Estimates from a network trained on simulations for known or invented materials

ML-HSE06 hybrid DFT gives CuIn2WO4 in P4/nmm a predicted bandgap energy of 0.00 eV.
ML-HSE06 hybrid DFT predicts that tetragonal Ga4Fe13HPd3 in I4/mmm has a predicted bandgap energy of 0.00 eV.
ML-HSE06 hybrid DFT gives MnGaScO4 in Cmcm a predicted bandgap energy of 2.84 eV.
ML-HSE06 hybrid DFT gives Mg6SiO8 in Imm2 a predicted bandgap energy of 5.80 eV.
ML-HSE06 hybrid DFT gives triclinic La2SiO4(CN2) in P-1 a predicted bandgap energy of 5.30 eV.
ML-HSE06 hybrid DFT predicts that hexagonal RbLaS2 in P63/mmc has a predicted bandgap energy of 3.51 eV.
ML-HSE06 hybrid DFT gives elpasolite Cs2LiYBr6 a predicted bandgap energy of 5.35 eV.
ML-HSE06 hybrid DFT gives monoclinic SrLaCuTaO6 in P21 a predicted bandgap energy of 3.69 eV.
ML-HSE06 hybrid DFT gives trigonal Co2Ag8Te2Se3 in P-3m1 a predicted bandgap energy of 0.12 eV.
ML-HSE06 hybrid DFT gives triclinic TlCdRhBr6 in P-1 a predicted bandgap energy of 2.44 eV.
ML-HSE06 hybrid DFT predicts that tetragonal Sb3Ge2 in P4/mmm has a predicted bandgap energy of 0.00 eV.
ML-HSE06 hybrid DFT predicts that tetragonal YGa4Sb5 in I-4 has a predicted bandgap energy of 0.77 eV.
ML-HSE06 hybrid DFT gives monoclinic MgCu2TeO6 in C2/c a predicted bandgap energy of 3.44 eV.
ML-HSE06 hybrid DFT gives orthorhombic RbK2AgBr4 in Cmcm a predicted bandgap energy of 4.24 eV.
ML-HSE06 hybrid DFT gives KCuSiHgTe2S2 in Pmn21 a predicted bandgap energy of 1.55 eV.
ML-HSE06 hybrid DFT predicts that orthorhombic HfScMnBO6 in P21212 has a predicted bandgap energy of 4.57 eV.
ML-HSE06 hybrid DFT gives monoclinic Cu3Be(P2O7)2 in P21/c a predicted bandgap energy of 4.06 eV.
ML-HSE06 hybrid DFT predicts that Ba2Y2Si2O9 in P1 has a predicted bandgap energy of 6.24 eV.
ML-HSE06 hybrid DFT gives NiAsO3 in R3 a predicted bandgap energy of 3.76 eV.
ML-GW (G0W0@r2SCAN) gives monoclinic PO2F in Cc a predicted bandgap energy of 10.34 eV.
ML-HSE06 hybrid DFT predicts that trigonal Cs2Y2SeS3 in P3m1 has a predicted bandgap energy of 2.77 eV.
ML-HSE06 hybrid DFT gives monoclinic ordered RbBr0.2Cl0.8 in C2/m a predicted bandgap energy of 5.85 eV.
ML-evGW0 gives triclinic C22H30NiS4 in P-1 a predicted bandgap energy of 3.32 eV.
ML-HSE06 hybrid DFT gives FeGeS in Pmn21 a predicted bandgap energy of 1.39 eV.
ML-HSE06 hybrid DFT gives tetragonal ordered Mg0.5Zn0.5Se in P-4m2 a predicted bandgap energy of 2.91 eV.
ML-HSE06 hybrid DFT predicts that Y2Mg3CuAu9 in I-4m2 has a predicted bandgap energy of 0.00 eV.
ML-HSE06 hybrid DFT gives hexagonal NaTlF4 in P63mc a predicted bandgap energy of 4.34 eV.
ML-HSE06 hybrid DFT predicts that trigonal HfZr3Fe2Se6 in P-3m1 has a predicted bandgap energy of 0.00 eV.
ML-HSE06 hybrid DFT gives tetragonal Ag2GaBSe4 in I-4 a predicted bandgap energy of 1.94 eV.
ML-HSE06 hybrid DFT predicts that LaGa3(BO3)4 in P-1 has a predicted bandgap energy of 6.58 eV.
ML-HSE06 hybrid DFT predicts that Mg5ZnO6 in C2/m has a predicted bandgap energy of 5.62 eV.
ML-HSE06 hybrid DFT gives LiCaPbNaSe4 in R3m a predicted bandgap energy of 0.29 eV.